Surrogate-model predictions

With estimated HSE06, we obtain for a nearest-neighbor pair of Y at a Zr site and Ga at an O site in monoclinic ZrO2 (remark: shallow levels aren't counted) a thermodynamic -2/-3 level above the valence band of 4.34 eV.
With surrogate HSE06, we obtain for the Li_Ga-Ni_i complex in β-Ga2O3 (remark: shallow levels aren't counted) a ε(+1/0) above the valence band maximum of 0.94 eV.